Estimated by a model fitted to DFT

bulk 2H-MoS2, Te(i), q = +1
functional: surrogate r2SCAN
hopping barrier for long-range diffusion: 0.92 eV

Si3N4 (P63/m), interstitial Sb diffusion, β-phase, charge +1
functional: ML-r2SCAN
migration enthalpy: 0.08 eV

Cu2O (Pn-3m), interstitial Al diffusion, cuprite, charge +3
functional: surrogate r2SCAN
migration barrier: 0.71 eV

SiC, Ti(i)(+2), 3C
functional: ML-estimated r2SCAN
kinetic barrier to long-range diffusion: 2.54 eV